Q: What does ML-r2SCAN give for HfTi3C2 in No. 164?
A: The N(E_F) is 0.646 per eV per atom.

Task: estimate the ML-r²SCAN+U result for Ca3CoNb2O9 in No. 14.
Answer: mean sound velocity v_m 4.55 km s⁻¹

Q: What does ML-r2SCAN give for Ti10Mn3Al2Ni4Pd6 in No. 160?
A: The absorption cross section per unit volume of a small sphere in water from 400 to 700 nm is 11.3 μm²/μm³.

Q: What does ML-r²SCAN+rVV10 shifted to the HSE06 gap give for RhSnF3 in No. 11?
A: The estimated absorption edge offset above E_g is 0.256 eV.

Task: estimate the ML-HSE06 + spin-orbit coupling result for the Zn0.25Cd0.75S0.3125Te0.6875–Zn0.25Cd0.75Se0.875Te0.125 heterointerface, coherently strained to (001)-oriented CdSe0.6875Te0.3125.
Answer: estimated E_g(first layer) 1.24 eV

Task: estimate the ML-r2SCAN result for Mg2PdFe in Cmcm.
Answer: bulk modulus under hydrostatic loading 78 GPa

Task: estimate the ML-r2SCAN result for Sm8Al3Tl21 in No. 221 (remark: 4f levels left out).
Answer: estimated E_g^SOC 0.00 eV

Q: What does ML-r2SCAN give for Zr5Tl4C4 in No. 164?
A: The width of the energy range where the principal components of Re ε differ in sign is 0.000 eV.